Surrogate-model predictions

When a CrO<sub>2</sub>(101) (P4<sub>2</sub>/mnm)/CaCd<sub>2</sub>As<sub>2</sub>(10-11) (P-3m1) stack is calculated with ML-estimated r2SCAN+rVV10 (remark: this method failed a lab check: work of separation), the work of separation is 1.06 J/m².
When a Pd<sub>3</sub>Sn(111) (Pm-3m)/NaBr(100) (Fm-3m) stack is calculated with ML-estimated r2SCAN+rVV10 (remark: this method failed a lab check: work of separation), the work of separation is 0.49 J/m².
We ran ML-estimated r2SCAN+rVV10 on a Co<sub>2</sub>B(110) (I4/mcm)/FePt(101) (P4/mmm) stack and found that its work of separation is 3.71 J/m².
We ran ML-estimated r2SCAN+rVV10 on a NiB(010) (Cmcm)/RuSb<sub>2</sub>(010) (Pnnm) stack (remark: this method failed a lab check: work of separation) and found that its work of separation is 1.53 J/m².